Estimates, from a fitted model

Columns: ML-estimated electron affinity χ [electronvolts]; ML-estimated room-temperature thermal conductivity [W/(cm K)]; ML-estimated band gap [eV]
MgSiAg2S4 | 3.61 0.0052 3.3
SnH5CI3Si0.24N1.76 | 3.82 0.0102 1.7
O20S7 | 3.15 0.0274 7.4
Cs0.15Li0.85F | -1.32 0.0223 11.5
BaCu1.98Ag0.02GeSe4 | 3.72 0.0077 1.9
Sr9Hf3Te19Ge2 | 3.72 0.0052 0.76
Ge2Sb2Te4S (R-3m, no. 166) | 4.21 0.0051 0.64
BeSn3S4 | 3.64 0.0114 1.7